At the ML-r²SCAN level, Cr4 Fe10 Ti5 V5 (Pban, no. 50) shows an optical dielectric constant (imaginary part, 633 nm) of 28.7. At the ML-r²SCAN level, Ca4 Ge5 S2 (P2/m, no. 10) shows an optical dielectric constant (imaginary part, 633 nm) of 11.8. At the ML-r²SCAN level, Fe2 Ta2 Zr1 (Cmcm, no. 63) shows an optical dielectric constant (imaginary part, 633 nm) of 26.7. According to ML-r²SCAN, WMo9 (P4/mmm) has an optical dielectric constant (imaginary part, 633 nm) of 30.9. According to ML-r²SCAN, Al1 Ca3 Ga1 Ge2 (Imm2, no. 44) has an optical dielectric constant (imaginary part, 633 nm) of 13.8. At the ML-r²SCAN level, Au5 Ge1 Sc6 (Pnnm, no. 58) shows an optical dielectric constant (imaginary part, 633 nm) of 10.2. According to ML-r²SCAN, Ag4 Al3 Cu8 Zn9 (R3m, no. 160) has an optical dielectric constant (imaginary part, 633 nm) of 15.6. According to ML-r²SCAN, Ag3 Ba3 Cu4 In4 (Pmm2, no. 25) has an optical dielectric constant (imaginary part, 633 nm) of 13.0. At the ML-r²SCAN level, Bi1 Sb3 (R3m, no. 160) shows an optical dielectric constant (imaginary part, 633 nm) of 45.6. According to ML-r²SCAN, Co3 Ge2 (R3̄m, no. 166) has an optical dielectric constant (imaginary part, 633 nm) of 19.0. At the ML-r²SCAN level, SrFe2Mn2 (I4/mmm) shows an optical dielectric constant (imaginary part, 633 nm) of 16.3. At the ML-r²SCAN level, Fe4 Rh3 (I4/mmm, no. 139) shows an optical dielectric constant (imaginary part, 633 nm) of 26.2. At the ML-r²SCAN level, ScHf2Pd4Ge4 (Immm) shows an optical dielectric constant (imaginary part, 633 nm) of 20.4. According to ML-r²SCAN, Ag6 Cu1 Pt2 (P3̄m1, no. 164) has an optical dielectric constant (imaginary part, 633 nm) of 10.8. At the ML-r²SCAN level, Al3 Pd2 Ru1 (P4/mmm, no. 123) shows an optical dielectric constant (imaginary part, 633 nm) of 12.1. According to ML-r²SCAN, CaAlGe (I4/mmm) has an optical dielectric constant (imaginary part, 633 nm) of 18.6. At the ML-r²SCAN level, Nd1 Ni1 Si2 (Cmcm, no. 63) shows an optical dielectric constant (imaginary part, 633 nm) of 18.0. At the ML-r²SCAN level, Ba3 Mg2 Zn3 (Cmcm, no. 63) shows an optical dielectric constant (imaginary part, 633 nm) of 12.6. At the ML-r²SCAN level, Co5 Nb18 Ta3 Ti4 (P1, no. 1) shows an optical dielectric constant (imaginary part, 633 nm) of 29.7. At the ML-r²SCAN level, As2 Co1 Fe1 N2 Zn4 (P4/mmm, no. 123) shows an optical dielectric constant (imaginary part, 633 nm) of 13.1. According to ML-r²SCAN, Mo1 Nb3 Zn2 (Cmmm, no. 65) has an optical dielectric constant (imaginary part, 633 nm) of 31.2. At the ML-r²SCAN level, Ag4 Bi4 Cu3 La1 Pd4 (Pmmm, no. 47) shows an optical dielectric constant (imaginary part, 633 nm) of 19.8. At the ML-r²SCAN level, TiCo3Ga2 (P4/mmm) shows an optical dielectric constant (imaginary part, 633 nm) of 20.6. According to ML-r²SCAN, Ga1 La2 P4 Sn3 (P4̄m2, no. 115) has an optical dielectric constant (imaginary part, 633 nm) of 15.7. According to ML-r²SCAN, Au1 Ga2 La1 (Cmcm, no. 63) has an optical dielectric constant (imaginary part, 633 nm) of 24.2. At the ML-r²SCAN level, W5Cr4Mn (P4/mmm) shows an optical dielectric constant (imaginary part, 633 nm) of 31.7. According to ML-r2SCAN+rVV10, Cu2 Ir1 S6 (C2/m, no. 12) has an optical dielectric constant (imaginary part, 633 nm) of 10.5. At the ML-r²SCAN level, Al1 Au1 Pd1 Zr1 (P6₃mc, no. 186) shows an optical dielectric constant (imaginary part, 633 nm) of 14.0. According to ML-r²SCAN, Ag1 Cu1 Ir4 (Pmma, no. 51) has an optical dielectric constant (imaginary part, 633 nm) of 33.1. At the ML-r²SCAN level, CaMnSi3 (I4mm) shows an optical dielectric constant (imaginary part, 633 nm) of 20.5. According to ML-r2SCAN+rVV10, Bi1 S1 Zr3 (P2₁/m, no. 11) has an optical dielectric constant (imaginary part, 633 nm) of 19.4. According to ML-r²SCAN, Ir1 Sb1 Sm1 Zr6 (P4/mmm, no. 123) has an optical dielectric constant (imaginary part, 633 nm) of 22.2.